# Estimates from a network trained on simulations for materials that may not exist (not first-principles results)

When the (111) surface of Y2Be2ZrO7 [P-421m] is calculated with an ML model of the study of adsorption in HSE06 (starting from r2SCAN's structures), the energy of fluorine adsorption with the Heyd–Scuseria–Ernzerhof (HSE06) functional is 0.32 eV.

When the (101) surface of CePtGa [Pnma] is calculated with ML-r²SCAN, the sulfur adsorption energy calculated with the r²SCAN functional is -2.68 eV.